Machine-learning estimates, not calculations

Calculations on VIr3(100) with a VH2(110) overlayer with estimated r²SCAN+rVV10 yield a work of separation of 4.32 J/m².